Machine-learning estimates, not calculations

| crystal | functional | remark | ideal work of separation (W_sep) [J m⁻²] |
|---|---|---|---|
| R3̄m SrZrN₂(101̄4) with a Pa3̄ MgTe₂(100) overlayer | surrogate r2SCAN+rVV10 | - | 0.71 |
| R-3m BaTiF6(01-12) on Cmcm Al2TiO5(010) | surrogate r2SCAN+rVV10 | - | 0.81 |
| Fm-3m Rh(110) on Immm Nb3B4(101) | surrogate r2SCAN+rVV10 | - | 5.43 |
| Fm-3m LuN(100) on R-3m NaYS2(10-11) | surrogate r2SCAN+rVV10 | - | 0.62 |
| Fm3̄m Ni(100) with an Im3̄m Li(110) overlayer | surrogate r2SCAN+rVV10 | - | 2.51 |
| Fm3̄m CdF₂(111) with a R3̄ Pd₂₀Te₇(112̄0) overlayer | surrogate r2SCAN+rVV10 | this method failed a lab check: work of separation | 0.59 |
| C2/c LaNbO₄(221̄) with a P4/mmm K₂PdCl₄(100) overlayer | surrogate r2SCAN+rVV10 | - | 0.41 |
| Pa3̄ PtP₂(110) with a Fm3̄m LiI(110) overlayer | surrogate r2SCAN+rVV10 | - | 0.73 |